DyGeAl (Pnma), (100) surface / ML-DFT-r2SCAN / surface energy 1.21 J/m2